Estimates, from a fitted model

# ML-estimated energy gap [eV]; ML-estimated Debye temperature [kelvin]; ML-estimated volume per atom V₀ [Å³]; ML-estimated tensile modulus [GPa]
Cs₂Mn₂Se₆Pd is 1.00 148 29.5 24.2
KRb2Sb3Se6 is 1.59 147 32.3 23.7
BaCu₂SiS₄ is 3.16 317 20.9 79
SrNd₀.₄Sm₀.₆ClO₂ is 4.86 324 19.08 101
Te₂Cl₂O₇ is 3.41 221 17.35 36.8
Ge₀.₀₅Pb₀.₉₇Se₀.₉₅S₀.₀₃ is 0.26 169 28.4 65
Y₁.₇Ir₀.₃NCl₃ is 2.30 251 22.2 60
Sn₀.₉₅₇V₀.₀₄₃S₂ is 1.96 228 22.7 51